KMnScS3 in Cmcm; ML-r2SCAN and HSE06; static k value 12.1
NpNbO<sub>6</sub> in R-3; ML-r2SCAN+U, with HSE06's ε∞; static k value 71
Sc3GaCuO7 in P21; ML-r2SCAN and HSE06; static k value 15.8
SrZr(AsO<sub>4</sub>)<sub>2</sub> in P-1; ML-r2SCAN meta-GGA; static k value 12.6
Sc2Si4O11 in C2; ML-r2SCAN meta-GGA; static k value 8.5
Sr<sub>2</sub>ScInS<sub>5</sub> in Cmc2<sub>1</sub>; ML-r2SCAN and r2SCAN+rVV10; static k value 15.1
Sr2MnZrTe5 in Cmc21; ML-r2SCAN and PBEsol+U; static k value 29.0
BiSb7Se12 in C2/m; ML-r2SCAN and r2SCAN+rVV10; static k value 118